Machine-learning estimates, not calculations

ML-predicted HSE06 gives a single Sc atom replacing Ga directly beside one Y atom in place of a host Ga atom in wurtzite GaN a binding energy (positive if they attract) (Fermi level at the valence band's top) of 0 eV. ML-estimated HSE06 gives the Ga_P-Sc_In complex in zinc-blende InP [F-43m] (remark: shallow levels aren't counted) a CBM-referenced depth of ε(+2/+1) of 1.29 eV. ML-estimated r2SCAN predicts that interstitial scandium diffusion in HfO2 [Pca21] (polar orthorhombic, charge +1) has a long-range migration barrier of 2.43 eV. ML-HSE06 predicts that the Ca-on-Sn substitution adjacent to C substituting for O in rutile SnO2 [P42/mnm] (remark: shallow levels aren't counted) has a thermodynamic charge transition level (+4/+2) from the valence band of 1.58 eV. ML-estimated HSE06 predicts that the Fe_i-O_i complex in silicon (remark: shallow levels aren't counted) has a +1/0 level relative to the VBM of 0.75 eV. surrogate HSE06 gives the In_Ga-Mn_i complex in beta-Ga2O3 [C2/m] a binding energy (attraction positive) for In_Ga(0) + Mn_i(+2) → In_Ga–Mn_i(+2) of -0.06 eV. ML-HSE06 predicts that Ca on Zn's site next to Mg on In's site in crystalline InGaZnO4, with Ga and Zn ordered in rows has a charge-neutral pair binding energy of 0.15 eV. surrogate HSE06 predicts that a complex of a B_Si substitution and a zinc atom occupying a silicon site in 4H-SiC [P63mc] has a binding energy when E_F lies at the conduction band's bottom of -0.86 eV. ML-predicted HSE06 predicts that a nearest-neighbor pair of a tin atom occupying a boron site and magnesium in place of one boron atom in zinc-blende BN (remark: shallow levels aren't counted) has a 0/-2 level relative to the VBM of 5.6 eV. estimated HSE06 gives a single Fe atom replacing Al adjacent to the Mg-on-Al substitution in corundum (Al2O3) a binding energy (attraction positive) for Fe_Al(+1) + Mg_Al(-1) → Fe_Al–Mg_Al(0) of 0.68 eV. ML-predicted r2SCAN gives Ba migration by the interstitial mechanism in GeO2 [P42/mnm] (rutile, charge +2) an energy barrier for diffusion (excluding formation) of 1.2 eV. estimated HSE06 gives Ni on Ga's site next to interstitial Ni in In0.5Ga0.5As, with In and Ga in alternate (001) planes (the real alloy is mostly random) (remark: shallow levels aren't counted) a ε(0/-1) referenced to the valence band edge of 0.39 eV. estimated r2SCAN predicts that Sc migration by the interstitial mechanism in HfZrO4 [Pc] (ordered ferroelectric, charge +3) has an energy barrier for diffusion (excluding formation) of 2.44 eV. ML-r2SCAN gives B_N bound to a nearest-neighbour N vacancy in TaN [P-6m2] (WC-type) a migration barrier of 4.43 eV. estimated HSE06 predicts that a vacancy of In next to interstitial Cl in bixbyite In2O3 [Ia-3] has an energy released by the reaction v_In(0) + Cl_i(+1) → v_In–Cl_i(+1) of 1.56 eV. estimated HSE06 gives the Mg-on-Al substitution immediately neighbouring Mn substituting for Al in wurtzite AlN [P63mc] an energy gain upon Mg_Al(-1) + Mn_Al(+1) → Mg_Al–Mn_Al(0) of 0.68 eV.